Surrogate-model predictions

When the Cl_S-Cr_i complex in bulk 2H-WS2 is calculated with ML-HSE06, the binding energy of the complex formed via Cl_S(+1) + Cr_i(+1) → Cl_S–Cr_i(+2) is -0.31 eV. When substitutional Li on the Ga sublattice next to a Mg atom occupying a Ga site in zinc-blende GaAs is calculated with estimated HSE06 (remark: shallow levels aren't counted), the thermodynamic 0/-1 level above the valence band is 0.1 eV.